# A fitted model's guesses for known or invented materials (not simulated directly)

Within ML-r2SCAN+rVV10 with HSE06 band edges, the Chevrel-phase Mo3Te4(10-11)/α-GaF3(01-12) interface (remark: this method failed a lab check) is found to have an electron barrier height of 1.07 eV.

the hexagonal NbSe2(0001)/cubic LaP(100) interface was studied in ML-r2SCAN+rVV10 with HSE06 band edges (remark: this method failed a lab check), where its electron barrier height equals 0.02 eV.

the body-centered cubic Mo(100)/monoclinic BeP2(11-1) interface was studied in ML-r2SCAN+rVV10 with HSE06 band edges (remark: this method failed a lab check), where its electron barrier height equals 0.80 eV.

the face-centered cubic Au(111)/cubic CdSe(111)A interface, lattice match 3 was studied in ML-r2SCAN+rVV10 with HSE06 band edges (remark: this method failed a lab check), where its electron barrier height equals 0.46 eV.